Estimated by a model fitted to DFT

4H-SiC (P63mc), B on C's site next to Pd on C's site by ML-predicted hybrid DFT (HSE06) (remark: shallow levels aren't counted) → trap level Et − Ev (-/2-) 2.5 eV
monoclinic hafnium oxide, Lu–Mg complex (Lu_Hf–Mg_Hf) by surrogate hybrid DFT (HSE06) → binding energy of the complex (energy released on pairing) for Lu_Hf^- + Mg_Hf^0 → (Lu_Hf–Mg_Hf)^- 0.4 eV